Machine-learning estimates.

crystal & space group & system & theory & remark & result \\
\hline
AlₓGa₁₋ₓP (x = 0.25)/GaAs₁₋ₓPₓ (x = 0.9375) interface grown on GaAs(001) & - & - & ML-HSE06 + SOC & this method failed a lab check & hole barrier from the first layer into the second -0.18 eV \\
Fe₅Mn₄ & Pmmm, #47 & (103) surface & ML-RPBE & - & adsorption energy of S by RPBE -2.34 eV \\